Surrogate-model predictions

Q: What does ML-HSE06 give for vanadium in an interstitial position adjacent to fluorine replacing arsenic in zinc-blende gallium arsenide (space group F-43m) (remark: shallow levels aren't counted)?
A: The triple donor level (+3/+2) above E_v is 0.17 eV.